Na<sub>2</sub>ZrB<sub>2</sub>Se<sub>6</sub> in C2/m, No. 12
functional: ML-r2SCAN+rVV10
electron DOS mass m<sub>de</sub>: 1.83 m_0

Tl<sub>2</sub>ZnH<sub>7</sub> in C2/c, No. 15
functional: ML-r²SCAN
atomic volume: 14.5 Å³ per atom

HfMn3O8 in P-1, (010) surface
functional: ML-r²SCAN
estimated surface electronic gap: 1.14 eV

C<sub>8</sub>H<sub>8</sub>Br<sub>18</sub>O<sub>8</sub> in P-1, No. 2
functional: ML-r2SCAN+rVV10 shifted to the HSE06 gap
optical birefringence (λ → ∞): 0.232